Surrogate-model predictions

At the ML-estimated HSE06 level, a single P atom replacing Sn next to Sb at a site normally held by Sn in rutile SnO2 shows a binding energy of the neutral pair of -0.23 eV.
According to ML-HSE06, a complex of the Sc_Si substitutional defect and In at a site normally held by Si at nearest-neighbour separation in 4H-SiC (P63mc) has a pair binding energy at total charge -2 of -0.51 eV.
At the surrogate HSE06 level, Mg on Si's site next to Zr on Si's site in β-Si3N4 (P63/m) shows an energy gain upon Mg_Si(0) + Zr_Si(0) + h⁺ → Mg_Si–Zr_Si(+1) of 0.71 eV.
At the estimated HSE06 level, Sn on the Zr sublattice next to a single H interstitial in monoclinic ZrO2 shows an energy lowering upon pairing, Sn_Zr(0) + H_i(-1) → Sn_Zr–H_i(-1) of 0.52 eV.